Values estimated by a neural network for known or invented materials (not first-principles results)

Calculations on LiLuOSe (space group P4/nmm) with ML-DFT (r2SCAN) yield an elastic stiffness constant C12 of 49 GPa.
Calculations on UWO6 (space group P21/c) with ML-DFT (r2SCAN) yield an elastic stiffness constant C12 of 6 GPa.
With ML-DFT (r2SCAN), we obtain for HfMgB4 (space group P6/mmm, no. 191) an elastic stiffness constant C12 of 65 GPa.
Calculations on Fe2PdNa (space group I4/mmm, no. 139) with ML-DFT (r2SCAN) yield an elastic stiffness constant C12 of 49 GPa.
Calculations on TiPr2Sb8Cl4O15 (space group Pnma, no. 62) with ML-DFT (r2SCAN) yield an elastic stiffness constant C12 of 27 GPa.
With ML-DFT (r2SCAN), we obtain for Sb2O (space group P312, no. 149) an elastic stiffness constant C12 of 23 GPa.
Calculations on SnAsSe (space group C2/m, no. 12) with ML-r²SCAN+rVV10 yield an elastic stiffness constant C12 of 17 GPa.
Calculations on Sc5SbTe4 (space group Immm, no. 71) with ML-r²SCAN+rVV10 yield an elastic stiffness constant C12 of 24 GPa.
With ML-r²SCAN+U, we obtain for La2YTaO7 (space group P21) an elastic stiffness constant C12 of 100 GPa.
Calculations on Nb11Ru (space group Immm) with ML-DFT (r2SCAN) yield an elastic stiffness constant C12 of 147 GPa.
Calculations on IrRh6Sc5 (space group Immm, no. 71) with ML-DFT (r2SCAN) yield an elastic stiffness constant C12 of 129 GPa.
With ML-DFT (r2SCAN), we obtain for Ga2NiS4 (space group I-4, no. 82) an elastic stiffness constant C12 of 34 GPa.
Calculations on MnEr2C4 (space group P-1, no. 2) with ML-DFT (r2SCAN) yield an elastic stiffness constant C12 of 71 GPa.
Calculations on Pt2TaSc (space group Amm2, no. 38) with ML-DFT (r2SCAN) yield an elastic stiffness constant C12 of 165 GPa.
Calculations on PO2 (space group I4/mmm, no. 139) with ML-DFT (r2SCAN) yield an elastic stiffness constant C12 of 22 GPa.
With ML-DFT (r2SCAN), we obtain for Ca5Sc4Al3Cu14 (space group R3) an elastic stiffness constant C12 of 52 GPa.
With ML-DFT (r2SCAN), we obtain for PdPt2Te (space group Fmmm, no. 69) an elastic stiffness constant C12 of 128 GPa.
With ML-DFT (r2SCAN), we obtain for V5AlTiS10 (space group F-43m, no. 216) an elastic stiffness constant C12 of 54 GPa.
Calculations on CoCaB4 (space group Cmmm, no. 65) with ML-DFT (r2SCAN) yield an elastic stiffness constant C12 of 69 GPa.
With ML-DFT (r2SCAN), we obtain for WTa35N18 (space group Cm, no. 8) an elastic stiffness constant C12 of 194 GPa.
Calculations on Ni3Mn3Si2 (space group R3m, no. 160) with ML-DFT (r2SCAN) yield an elastic stiffness constant C12 of 114 GPa.
With ML-DFT (r2SCAN), we obtain for PtMo4Ta (space group P6_322, no. 182) an elastic stiffness constant C12 of 191 GPa.
With ML-DFT (r2SCAN), we obtain for Au3PdNi2Al6Ca6 (space group R-3m, no. 166) an elastic stiffness constant C12 of 48 GPa.
Calculations on TaMg2N3 (space group P321, no. 150) with ML-DFT (r2SCAN) yield an elastic stiffness constant C12 of 114 GPa.